Properties predicted by machine learning for real and hypothetical materials (not first-principles results).

[ML-r2SCAN on a learned potential's paths] BaCu4In6 (space group P-6m2), Ba migration by the vacancy mechanism, path: the easiest: activation energy for migration = 2.92 eV
[ML-HSE06] Na3InS3 (space group P21/c), (10-1) surface, from the bulk band edges: IP = 5.37 eV
[ML-r2SCAN+rVV10] amorphous Al48Ba46Zr6 oxide (remark: a learned potential made the glass): volumetric mass density = 4.47 g/cm3
[ML-r2SCAN] Sc5Hf2N7 (space group No. 65): Drude plasma energy ħΩ_p = 5.08 eV